Machine-learning estimates, not calculations

Task: estimate the ML-HSE06 result for the nearest-neighbour pair of an interstitial Cu atom and a single O atom replacing Hf in monoclinic HfO2 [P21/c].
Answer: energy lowering upon pairing, O_Hf(-1) + Cu_i(+1) → O_Hf–Cu_i(0) 2 eV

Q: What does estimated HSE06 give for Br at a site normally held by O directly beside Ge at a site normally held by Al in α-Al2O3 [R-3c]?
A: The charge-conserving binding energy for Br_O(+1) + Ge_Al(-2) → Br_O–Ge_Al(-1) is 1.84 eV.